Machine-learning estimates, not calculations

## P4/mbm Hf3Ge2(100) on Pm-3n W(100)
ML-predicted r2SCAN+rVV10 results
W_sep: 4.91 J/m²

## InTaO4(010) (wolframite type) with a CuZn(110) overlayer
ML-predicted r2SCAN+rVV10 results
remark: this method failed a lab check: a work of adhesion's change between two substrates
W_sep: 1.43 J/m²

## Cr5B3(001)/Ba3SnO(100) junction
ML-predicted r2SCAN+rVV10 results
W_sep: 2.26 J/m²

## HfRu(110)/Ta2O5(110) junction
ML-predicted r2SCAN+rVV10 results
remark: this method failed a lab check: work of separation
W_sep: 2.1 J/m²

## SnF4(001)/SrZn2P2(10-11) junction
ML-predicted r2SCAN+rVV10 results
W_sep: 0.68 J/m²

## BAsO4(100)/RuGa2(010) junction
ML-predicted r2SCAN+rVV10 results
W_sep: 0.58 J/m²

## Cs(100)/cubic ZrO2(111) junction
ML-predicted r2SCAN+rVV10 results
remark: this method failed a lab check: work of separation
W_sep: 0.58 J/m²

## Ir(100)/Ba2PCl(0001) junction
ML-predicted r2SCAN+rVV10 results
remark: this method failed a lab check: work of separation
W_sep: 1.05 J/m²

## Pm-3n V3Sn(100) on Pca21 ZrO2(110)
ML-predicted r2SCAN+rVV10 results
remark: this method failed a lab check: work of separation
W_sep: 2.76 J/m²

## Mg(0001)/MgSe2(100) junction
ML-predicted r2SCAN+rVV10 results
remark: this method failed a lab check: work of separation
W_sep: 2.36 J/m²

## MgGeAs2(001)/ZnTe(100) junction
ML-predicted r2SCAN+rVV10 results
W_sep: 1.37 J/m²

## MoC(10−11) (tungsten carbide type) with a W(110) overlayer
ML-predicted r2SCAN+rVV10 results
remark: this method has passed no lab check, and failed one on pairs that react
W_sep: 4.77 J/m²

## P21/c LaVO4(010) on R-3m RbSmO2(10-11)
ML-predicted r2SCAN+rVV10 results
W_sep: 1.06 J/m²

## Pm-3m ThRh3(100) on Pm-3m YbPd(110)
ML-predicted r2SCAN+rVV10 results
W_sep: 3.43 J/m²

## CuAu3(110)/Sr2Ta2O7(010) junction
ML-predicted r2SCAN+rVV10 results
remark: this method failed a lab check: work of separation
W_sep: 1.02 J/m²

## Ti2C(111)/CaCl2(010) junction
ML-predicted r2SCAN+rVV10 results
remark: this method failed a lab check: work of separation
W_sep: 1.26 J/m²